Estimated by a model fitted to DFT

Compound & Functional & Ideal work of separation (W_sep) [J/m2] \\
\hline
cubic FeCo(110)/orthorhombic cobalt digermanide (201) stack & ML-estimated r2SCAN+rVV10 & 3.71 \\